Surrogate-model predictions

wurtzite GaN, Zr_Ga-Co_i pair by ML-HSE06 (remark: shallow levels aren't counted) => transition level for +2/+1 relative to the VBM 3.05 eV